We used a machine-learned model to estimate what the named method would give for every value below; these are not calculations or measurements. Some random noise has been added.

For reference, the ML-HSE06 neutral-pair binding energy for the nearest-neighbour configuration of S substituting for F and Au substituting for Ca in CaF2 (Fm-3m) is 3.22 eV.
Note that the ML-HSE06 binding energy (separated minus paired, all defects neutral) for a single Ge atom replacing Cd in the first coordination shell of Br on the Te sublattice in zinc-blende CdTe is 0.8 eV.
The table lists the ML-HSE06 pair binding energy for an extra C atom on the monolayer next to a single Zr adatom in monolayer WS2 (remark: all defects neutral) as 4.4 eV.
Result for the first-neighbour pair formed by the Hf-on-B substitution and substitutional Sb on the As site in zinc-blende BAs (remark: all defects neutral), ML-HSE06 level, defect-pair binding energy: about 1.12 eV.
The pair binding strength (energy by which the neutral pair lies below its separate neutral constituents) for a defect pair in ZnSe (F-43m) with one Al atom in place of a host Zn atom next to one O atom in an interstitial position, according to ML-HSE06, is about 3.0 eV.
For a system consisting of Te at a site normally held by Se with Pd on the W sublattice as its nearest neighbour in bulk 2H-WSe2, the ML-HSE06 defect binding energy (pair and separate parts all uncharged, positive means bound) is 0.5 eV.
Evaluating the pair binding energy for the 1NN complex of a single Ta interstitial with H at an interstitial site in 4H-SiC (remark: all defects neutral) with ML-HSE06 gives 1.6 eV.
Density functional theory with ML-HSE06 puts the pair dissociation energy (energy needed to split the neutral pair into isolated neutral defects) for the nearest-neighbour pair of one Bi atom in place of a host C atom and interstitial S in SiC (P63mc) at about 2.1 eV.
Property: defect-pair binding energy (all species neutral, positive for attraction); system: cuprite Cu2O containing interstitial Pt and one Ag atom in an interstitial position as nearest neighbours; ML-HSE06 value: 1.52 eV.
The value we adopt for the ML-HSE06 association energy (energy released on pairing, with all species neutral) of substitutional Na on the Mo site next to the Ag adatom in monolayer MoS2 is about 2.3 eV.
Applied to Ru at a site normally held by Si immediately neighbouring a vacancy left by a missing Hf atom in hafnon, HfSiO4, ML-HSE06 gives the neutral complex binding energy as about 3.8 eV.
